Crystal & Symmetry & System & Method & Result \\
\hline
AlSi$_2$ & Fm-3m & Al and Si on each other's sites, charge: 0 & ML-r2SCAN meta-GGA & energy to exchange two nearby atoms 0.47 eV \\
CdSe(000-1) with a HfC overlayer & - & - & ML-r2SCAN meta-GGA & interface energy 0.06 J/m² \\
xilingolite (Bi$_2$Pb$_3$S$_6$) & - & - & ML-r2SCAN+rVV10 & electron effective mass 0.245 m_e \\
Cd$_2$HfSe$_2$S$_2$ & P4/m & - & ML-r2SCAN+rVV10 & electron effective mass 0.50 m_e \\